Machine-learning estimates, not calculations

zinc-blende GaSb, interstitial S in the 0 charge state
functional: ML-estimated r2SCAN
hopping barrier for long-range diffusion: 0.84 eV